Estimates, from a fitted model

# ML-estimated direct gap [eV]; ML-estimated Debye temperature [K]; ML-estimated bandgap [eV]; ML-estimated mean atomic volume [Å³]
(OH3PH3)3Sn2I9 | 2.47 140 1.93 20
GaSiTe3 | 1.29 180 1.04 30
O7Cl5 [P-1] | 4.04 190 3.54 17.6
LaCaO3 | 5.09 400 4.73 15.3
Cs2AgBiBr0.43I5.57 [Fm-3m, #225] | 1.92 120 1.86 43
BaB10 | 1.05 940 1.72 9.6
Li2Ta4O11 | 4.42 410 4.31 11.4
Hg3O2F2 | 2.31 150 2.69 15.1